## MnCr3Sn8B8Rh20 (space group P3m1), pair of Mn_Sn and Sn_Mn antisite defects, charge: 0
ML-r²SCAN results
formation energy of a close antisite pair: 0.60 eV

## α-iron disilicide, pair of Fe_Si and Si_Fe antisite defects, charge: 0
ML-r²SCAN results
formation energy of a close antisite pair: 3.83 eV

## In2Zn2O5 (space group R3m), pair of In_Zn and Zn_In antisite defects, charge: 0
ML-r²SCAN results
formation energy of a close antisite pair: -0.28 eV

## NpSc4U2Ti8N12 (space group Pbcm), Ti and U on each other's sites, charge: 0
ML-r²SCAN results
formation energy of a close antisite pair: 0.74 eV

## Ti3ZrCa4O12 (space group I4mm), pair of Ti_Zr and Zr_Ti antisite defects, charge: 0
ML-r²SCAN results
formation energy of a close antisite pair: -0.28 eV

## Cd2PO5H (space group P-1), pair of P_Cd and Cd_P antisite defects, charge: 0
ML-r²SCAN results
formation energy of a close antisite pair: 5.32 eV

## BaTi2C (space group R-3m), pair of Ba_Ti and Ti_Ba antisite defects, charge: 0
ML-r²SCAN results
formation energy of a close antisite pair: 4.01 eV

## Cu2Ge (space group Pnma), pair of Ge_Cu and Cu_Ge antisite defects, charge: 0
ML-r²SCAN results
formation energy of a close antisite pair: 1.10 eV

## AuY2O2 (space group I4/mmm), pair of Au_Y and Y_Au antisite defects, charge: 0
ML-r²SCAN results
formation energy of a close antisite pair: 6.24 eV

## W5Ga3 (space group I4/mcm), Ga and W on each other's sites, charge: 0
ML-r²SCAN results
formation energy of a close antisite pair: 1.46 eV

## Hf3Se4 (space group R-3m), pair of Hf_Se and Se_Hf antisite defects, charge: 0
ML-r2SCAN+rVV10 results
formation energy of a close antisite pair: 6.35 eV

## MgCaTe2 (space group R3m), pair of Ca_Mg and Mg_Ca antisite defects, charge: 0
ML-r2SCAN+rVV10 results
formation energy of a close antisite pair: 0.09 eV

## Ni4TiHf2Ge4 (space group P4/mmm), pair of Ge_Ni and Ni_Ge antisite defects, charge: 0
ML-r²SCAN results
formation energy of a close antisite pair: 1.99 eV

## Tb3VO7 (space group Cmcm), Tb and V on each other's sites, charge: 0
ML-r²SCAN results
formation energy of a close antisite pair: 2.28 eV

## MgGa8As7 (space group F-43m), pair of As_Mg and Mg_As antisite defects, charge: 0
ML-r²SCAN results
formation energy of a close antisite pair: 1.73 eV

## Ba2NiIrO6 (space group P21/c), Ir and Ni on each other's sites, charge: 0
ML-r2SCAN+U results
formation energy of a close antisite pair: 2.76 eV

## HfSc3As2 (space group I4mm), Hf and Sc on each other's sites, charge: 0
ML-r²SCAN results
formation energy of a close antisite pair: 0.06 eV

## BiAuS2 (space group P3121), Au and Bi on each other's sites, charge: 0
ML-r2SCAN+rVV10 results
formation energy of a close antisite pair: 1.16 eV

## RuPt (space group Pmma), Pt and Ru on each other's sites, charge: 0
ML-r²SCAN results
formation energy of a close antisite pair: 0.24 eV

## La3SeS2 (space group P-3m1), pair of La_S and S_La antisite defects, charge: 0
ML-r2SCAN+rVV10 results
formation energy of a close antisite pair: 7.62 eV

## CsBSe2 (space group I-42d), pair of B_Cs and Cs_B antisite defects, charge: 0
ML-r²SCAN results
formation energy of a close antisite pair: 4.98 eV

## Bi2Te2O (space group R-3m), pair of Bi_Te and Te_Bi antisite defects, charge: 0
ML-r2SCAN+rVV10 results
formation energy of a close antisite pair: 1.71 eV

## Ga13Ca3Ba (space group Pmma), pair of Ca_Ga and Ga_Ca antisite defects, charge: 0
ML-r²SCAN results
formation energy of a close antisite pair: 1.59 eV

## Zr2GeSi (space group P21/m), pair of Ge_Si and Si_Ge antisite defects, charge: 0
ML-r²SCAN results
formation energy of a close antisite pair: 0.17 eV

## Ir5Co2La12 (space group C2/m), pair of Ir_Co and Co_Ir antisite defects, charge: 0
ML-r²SCAN results
formation energy of a close antisite pair: 0.00 eV

## TiHf3O8 (space group I-42m), pair of Ti_Hf and Hf_Ti antisite defects, charge: 0
ML-r²SCAN results
formation energy of a close antisite pair: 0.39 eV

## NbBiRb2O6 (space group P4mm), pair of Rb_Bi and Bi_Rb antisite defects, charge: 0
ML-r²SCAN results
formation energy of a close antisite pair: 3.94 eV

## Pt5Co3 (space group P4/mmm), pair of Co_Pt and Pt_Co antisite defects, charge: 0
ML-r²SCAN results
formation energy of a close antisite pair: 0.36 eV

## SrLu8Si9 (space group Cmcm), Lu and Sr on each other's sites, charge: 0
ML-r²SCAN results
formation energy of a close antisite pair: 0.62 eV

## Na3V4O8 (space group Cm), Na and V on each other's sites, charge: 0
ML-r²SCAN results
formation energy of a close antisite pair: 1.64 eV

## Na2CaUF8 (space group I-4m2), Ca and Na on each other's sites, charge: 0
ML-r2SCAN+U results
formation energy of a close antisite pair: -0.07 eV

## Zn15BaFr4GeS16O4 (space group Pa-3), pair of Ge_Fr and Fr_Ge antisite defects, charge: 0
ML-r²SCAN results
formation energy of a close antisite pair: 3.76 eV